Estimated by a model fitted to DFT

formula  symmetry  case  functional  migration barrier [eV]
GeO2  P3121  Se migration by the vacancy mechanism, α-quartz, on O's site, paired with a vacancy of O, charge +2  ML-estimated r²SCAN  2.91
AlAs  -  interstitial Bi (Biᵢ) diffusion, 1- charge state  estimated r²SCAN  1.16
rutile SnO₂  P4₂/mnm  interstitial Hf (Hfᵢ) diffusion, 2+ charge state  ML-HSE  1.69
4H-SiC  P6₃mc  diffusion of C-site Sn via C vacancies, 2- charge state  ML-estimated r²SCAN  4.39
BeO  P63mc  Sb migration by the vacancy mechanism, wurtzite, on Be's site, paired with a vacancy of Be, charge +1  ML-estimated r²SCAN  2.92
TiC  Fm-3m  Re migration by the vacancy mechanism, rock-salt, on Ti's site, paired with a vacancy of Ti  ML-r²SCAN  5.31
bulk 2H-WSe₂  P6₃/mmc  interstitial Au (Auᵢ) diffusion, 1+ charge state  estimated r²SCAN  0.71
ordered ferroelectric HfZrO₄  Pc  interstitial Cu (Cuᵢ) diffusion, 2+ charge state  ML-estimated r²SCAN  1.68
ZnO  P63mc  Fe migration by the interstitial mechanism, wurtzite, charge +2  ML-r²SCAN  0.84
MgO  Fm-3m  Te migration by the vacancy mechanism, rock-salt, on O's site, paired with a vacancy of O, charge +2  ML-predicted HSE  3.4
zinc blende BAs  F4̄3m  interstitial Y (Yᵢ) diffusion, 3+ charge state  ML-estimated r²SCAN  2.51
ZnSe  -  interstitial Bi (Biᵢ) diffusion, 1+ charge state  surrogate r²SCAN  0.87
GaN  -  diffusion of N-site Cl via N vacancies, 3+ charge state  surrogate r²SCAN  3.93
GaAs  -  interstitial Ta (Taᵢ) diffusion, 2+ charge state  estimated r²SCAN  1.82
ordered zinc blende SiGe  F4̄3m  interstitial B (Bᵢ) diffusion, neutral charge state  ML-HSE  0.82
tetragonal ZrO₂  P4₂/nmc  interstitial C (Cᵢ) diffusion, neutral charge state  estimated r²SCAN  1.62
bixbyite Y₂O₃  Ia3̄  interstitial Ar (Arᵢ) diffusion, neutral charge state  estimated r²SCAN  1.26
bixbyite Sc₂O₃  Ia3̄  interstitial S (Sᵢ) diffusion, 2+ charge state  surrogate r²SCAN  1.86
orthorhombic YF₃  Pnma  interstitial Zr (Zrᵢ) diffusion, 4+ charge state  ML-r²SCAN  2.33
θ-Al₂O₃  C2/m  interstitial Sb (Sbᵢ) diffusion, 1+ charge state  ML-r²SCAN  0.49
fluorite-type CoSi₂  Fm3̄m  diffusion of Si-site Au via Si vacancies  ML-r²SCAN  1.71
Si  -  diffusion of Si-site Nb via Si vacancies, 1- charge state  ML-predicted r²SCAN  2.15
GaP  F-43m  O migration by the vacancy mechanism, zinc-blende, on P's site, paired with a vacancy of P, charge -2  estimated r²SCAN  2.84
ZnTe  -  interstitial Ru (Ruᵢ) diffusion, 1+ charge state  ML-estimated r²SCAN  0.73